README: all listed values are machine-learned estimates of what the stated method would give and should not be cited as calculations or measurements. Some random noise has been added.

This section concerns Hf on Ga's site next to interstitial Cl in zinc-blende GaAs (F-43m), whose pair binding energy for neutral pair from neutral constituents (> 0 is attractive) in ML-DFT-HSE06 is 2.08 eV.
The ML-DFT-HSE06 result for the binding energy of the complex for neutral defects (isolated defects minus complex) of In on Ge's site next to Mg on Ge's site in diamond-cubic Ge (Fd-3m) is 0.5 eV.
Note that the ML-DFT-HSE06 binding energy (positive if they attract) (between neutral defects) for Mg on Ge's site next to interstitial N in diamond-cubic Ge (Fd-3m) is about 1.8 eV.
The ML-DFT-r2SCAN prediction for the solute segregation energy (energy with the dopant at its preferred interface site less that with it in the semiconductor) of B occupying one Si site at an interface site in the YGe/Si(111) stack (remark: an idealized interface) is -0.9 eV.
The ML-r2SCAN+rVV10 work of adhesion (energy per area to part the interface into relaxed surfaces, leaving the impurity where the energy is lower) for an interface holding H at an areal density of 9.0 nm^-2 between K(110) and Ta2C(01-11) (remark: this method has passed no lab check, and failed one on pairs that react) is 1.06 J/m2.
In the case of a gold–titanium defect pair (AuGe–TiGe) in Ge, the binding energy of the complex (neutral pair from neutral constituents, positive if bound) from ML-DFT-HSE06 is 0.8 eV.
Density functional theory with ML-DFT-HSE06 puts the pair binding energy for neutral defects (positive means attraction) for Pt on Ge's site next to interstitial Ti in diamond-cubic Ge (Fd-3m) at 2.1 eV.
Going by ML-DFT-r2SCAN, the relaxed separation energy per unit area for Ir(111) bonded to Ru-terminated RuSi(111) with 4.6e14 atoms/cm² of Mn in between (remark: not checked against measurements) should be 4.0 J/m2.
The ML-DFT-r2SCAN functional places the segregation energy per dopant atom for the In_Si substitutional defect where CuS2 (relaxed from COD 9000742) meets Si(110) (remark: an idealized interface) at about -0.88 eV.
For reference, the ML-DFT-r2SCAN interface segregation energy (lowest-energy interface site minus semiconductor bulk site) for substitutional Sb on the Si site at the boundary between Si(111) and a film of YGa6 (relaxed from COD 1523759) (remark: an idealized interface) is about -1.3 eV.
The entry for germanium (Ge) containing the Cr interstitial attached to the dopant-decorated vacancy Bi3V records the ML-DFT-HSE06 attachment energy (one extra neutral interstitial joining a neutral cluster, positive if bound) as 1.4 eV.
[ML-DFT-HSE06] The E_bind for neutral defects (energy released on pairing) for the complex formed by a hafnium vacancy and copper replacing zirconium in monoclinic hafnium zirconium oxide (HfZrO4) (No. 7, ordered mixed crystal) is about -0.4 eV.
The ML-DFT-r2SCAN result for the energy of segregation (dopant at the optimal interface site minus dopant in the semiconductor) of the HfNi2Si2 (relaxed from COD 1539240)/Si(111) heterointerface hosting one Zn atom in an interstitial position (remark: an idealized interface) is -2.0 eV.
We consider the Nb_i defect at the junction of Ni2B and Si(111) (remark: an idealized interface), for which the ML-DFT-r2SCAN dopant segregation energy (best interface site relative to the semiconductor interior, negative if the interface is preferred) is -2.1 eV.
The ML-DFT-r2SCAN data give the relaxed separation energy per unit area for Ag(111)/WB(112) with 3.5 atoms of Ti per square nanometre between film and substrate (remark: not checked against measurements) as 2.1 J/m2.
The short answer is that the ML-DFT-r2SCAN relaxed separation work for the Rh(111)/IrO2(101) interface with Cl at 6.1 atoms per nm² (remark: not checked against measurements) is 0.4 J/m2.
For interstitial N placed at the Os-on-Si(111) interface (remark: an idealized interface), the bulk-to-interface segregation energy at the ML-DFT-r2SCAN level of theory is -2.04 eV.
For the solute segregation energy (energy with the dopant at its preferred interface site less that with it in the semiconductor) of an extra Zr atom between lattice sites at the ErAu/SiGe(110) interface (remark: an idealized interface), ML-DFT-r2SCAN yields about -3.0 eV.
